crystal	space group	method	result
PtRh4Ge2	Cmm2	ML-DFT-r2SCAN	elastic stiffness C11 334 GPa
tetragonal MgAu2F12	P-4m2, #115	ML-r2SCAN+rVV10	mh* (DOS) 8.5 m_0
Y4GaSnN2	P-6m2	ML-DFT-r2SCAN	imaginary dielectric function ε2 (interband only) at 2 eV 12.4
tetragonal CaZr6Al8Zn6	P-4, #81	ML-DFT-r2SCAN	imaginary dielectric function ε2 (interband only) at 3 eV 15.8